Machine-learning estimates, not calculations

crystal  theory  remark  work of separation (WoS) [J/m^2]
cubic RuAl(110) covered by tetragonal Ti2N(110)  surrogate r²SCAN+rVV10  -  4.4
hexagonal WN(0001) covered by hexagonal LiPd(10-10)  surrogate r²SCAN+rVV10  -  4.2
cubic Au(100) covered by hexagonal BaAg5(10-10)  surrogate r²SCAN+rVV10  -  2.2
tetragonal AgAlTe2(110) covered by tetragonal NbIr(100)  surrogate r²SCAN+rVV10  this method failed a lab check: work of separation  2.2
cubic Ca(111) covered by tetragonal Nb3B2(100)  surrogate r²SCAN+rVV10  -  2.3
hexagonal WS2(0001) covered by cubic NbIr3(100)  surrogate r²SCAN+rVV10  this method failed a lab check: work of separation  1.6
tetragonal Dy2O2Te(103) covered by tetragonal Bi2O2Se(103)  surrogate r²SCAN+rVV10  -  1.3
cubic SiGe(110) covered by orthorhombic Ru2Si(100)  surrogate r²SCAN+rVV10  this method failed a lab check: work of separation  4.2
Pnma Ni2Si(001) on I4/m Hf5Te4(110)  surrogate r²SCAN+rVV10  -  2.1
trigonal SrMg2N2(0001) covered by monoclinic Hf2Te(001)  surrogate r²SCAN+rVV10  this method failed a lab check: work of separation  1.1
cubic Li(110) covered by tetragonal NbRu(101)  surrogate r²SCAN+rVV10  -  2.2
R-3m GeSb2Te4(0001) on Pnnm FeP2(010)  surrogate r²SCAN+rVV10  -  0.4